| formula | symmetry | system | method | remark | result |
|---|---|---|---|---|---|
| Ba$_2$Ag$_8$Ge$_6$Ir$_2$Au$_{15}$ | Amm2 | - | ML-r²SCAN | - | absorptive part of the interband relative permittivity at 5 eV 5.7 |
| Be$_3$B$_2$O$_6$ | R$\bar{3}$c | - | ML-r2SCAN+rVV10 | - | speed of longitudinal sound waves 9.0 km s⁻¹ |
| ZnO | P63mc | N on O's site | ML-DD-RSH-CAM | further charges may be stable | (0/-) acceptor level below the conduction band 1.4 eV |
| Ba$_2$PH$_4$ | P1 | neutral Ba vacancy | ML-r2SCAN+rVV10 | - | net magnetic moment of the vacancy supercell relative to the pristine supercell 0.02 μB |
| PbGeTeS | Cm | - | ML-r2SCAN+rVV10 | - | V/N 28 Å3/atom |
| TcPdCl$_6$ | P$\bar{4}$ | - | ML-r2SCAN+rVV10 shifted to the HSE06 gap | - | direct-transition absorption onset at α = 1 × 10⁴ cm⁻¹ 2.3 eV |
| Ca$_2$P$_6$O$_{17}$ | P2$_1$/c | - | ML-r²SCAN | - | predicted minimum direct energy gap 6.4 eV |
| Ba$_6$Ge$_3$Te$_3$Ir$_3$Pt | R$\bar{3}$m | - | ML-r2SCAN+rVV10 | - | modulus of elasticity 68 GPa |